These calculated values have been blurred a little, so none is exact.

The migration barrier (within the (0 0 1) plane) for migration of the Zn_{Ti}–Vac_{Ti} pair in hexagonal Ti (P6₃/mmc, hcp), according to approximate r²SCAN, is about 1.0 eV.
With approximate HSE, the energy relative to the main interface site (in place of Ga, in the fourth atomic layer of GaAs) for a substitutional Be impurity (Al or Ga site) at the Al₀.₅Ga₀.₅As/GaAs(001) interface (1.56·10¹⁴ at./cm²) is about 0.0 eV.
For NiSi₂(110)/Ra(110), the work of separation at the approximate r2SCAN+rVV10 level of theory is about 1.67 J/m².
In this work, the energy relative to the main interface site (in place of In, in the third atomic layer of InP) for a substitutional Sc impurity (Al or In site) at the In₀.₅Al₀.₅As/InP(001) interface (1.43·10¹⁴ at./cm²) at the approximate r²SCAN level is about 0.1 eV.
Next is the magnesium–vacancy complex (MgSc–VO) in cubic Sc₂O₃ (Ia-3), where approximate r²SCAN puts the lowest energy found relative to the nearest pair (charge +1, 4.8 Å apart) at about 0.50 eV.
The value we adopt for the approximate HSE binding energy (positive if they attract) (between neutral defects) of the beryllium–carbon complex (Be_{C}–Cᵢ) in cubic diamond (C) (remark: Be_C–C_i(0) has rearranged away from the named sites) is about 5.66 eV.
Within the approximate r²SCAN approximation, the vacancy formation energy for migration of the Au_{W}–Vac_{W} pair in cubic W (Im-3m, bcc) takes the value 3.49 eV.
The transition level above valence band (-2/-4) for the silicon–vacancy complex (SiGe–VGe) in alpha-quartz GeO₂ (P3₁21) (remark: the host may rearrange around Si_Ge–v_Ge(-2); Si_Ge–v_Ge(-4) may not be converged; Si_Ge–v_Ge can rearrange into a lower defect), according to approximate PBE0, is 4.7 eV.
Approximate HSE transition level above valence band (+1/0) for an arsenic-on-gallium antisite defect (AsGa) in zinc blende GaAs (F-43m): about 0.92 eV.
When a Σ19(331) grain boundary in Cu with substitutional S at the loose site (2-fold supercell) is treated with approximate r²SCAN, the segregation energy per defect is -0.4 eV.
Evaluating the electron barrier from the first layer into the second for In0.125Ga0.875N/Al0.5Ga0.5N on GaN(0001) with approximate HSE06 + SOC gives 0.70 eV.
As for the oxygen–vacancy complex (ON–VN) in 2H-AlN, the metastable transition level below conduction band (+3/+2) with approximate HSE comes out at 5.46 eV.
With approximate HSE, the segregation energy (from the interior of GaSb) for P in place of Sb at the interface of InAs on GaSb(001) (1.33×10¹⁴ per cm²) is -0.10 eV.
